Output of a DFT surrogate

Calculations on crystalline Hf3NbC4 on amorphous Al2O3 with 4.5 O/nm² between them with ML-DFT-r2SCAN (remark: a learned potential made the glass) yield an unrelaxed work of separation of 2.84 J m-2.

Calculations on Zr3Al3C5 (P63/mmc) with ML-DFT-r2SCAN yield a direction-averaged coefficient of linear thermal expansion (CLTE) at room temperature of 5.7 10⁻⁶/K.

With ML-DFT-r2SCAN, we obtain for Eu4In2Si3Ir3W3 (P2/m) a free-carrier plasma frequency of 1.98 eV.

With ML-r²SCAN+rVV10, we obtain for Ba4Ag2SiSe (P4/mmm) a predicted band gap of 0.00 eV.

Calculations on Lu2NiO4 (P21/c) with ML-r²SCAN+U yield a modulus of rigidity (G) of 69 GPa.

With ML-r²SCAN+U, we obtain for PdPo7O16 (C2) a predicted band gap of 1.45 eV.

Calculations on a-P23.5Ga7O69.4 with ML-r²SCAN+rVV10 (remark: a learned potential made the glass) yield a material density of 2.79 g/cc.

Calculations on Ca3(PO4)2 (C2/c) with ML-DFT-HSE06 yield a predicted band gap of 7.21 eV.